# ML estimates for known or invented materials

cubic SrO (100) with a cubic TiIr3 (100) overlayer; ML-r²SCAN+rVV10; interface dipole potential 3.61 eV
MgCo4Ge6 (I-42m, #121); ML-r2SCAN; spectral reflectance R(λ) at 633 nm 46.4 %